# Properties predicted by machine learning for materials that may not exist

[ML-r2SCAN] AgFe6Al5 [Cmmm]: formation energy = -0.1 eV per atom
[ML-r2SCAN] Cr2 Hg1 O8 Pd1 [P-3, trigonal]: formation energy = -1.3 eV per atom
[ML-r2SCAN] KNa2AsO4 [I-42m]: formation energy = -1.9 eV per atom
[ML-r2SCANh] Ga1 Mg2 N4 P1 [Ibam, orthorhombic]: formation energy = -0.9 eV per atom